Machine-learning estimates, not calculations

Crystal & Functional & Remark & Result \\
\hline
Pb(111) on YF3(001) (β-YF3 structure) & estimated r2SCAN+rVV10 & this method failed a lab check: a work of adhesion's change between two substrates & interface separation energy 0.39 J/m2 \\
Cr$_5$B$_3$(001) [I4/mcm] deposited on Sr$_2$ZnN$_2$(001) [I4/mmm] & estimated r2SCAN+rVV10 & this method failed a lab check: work of separation & work of separation per unit area 3.27 J/m2 \\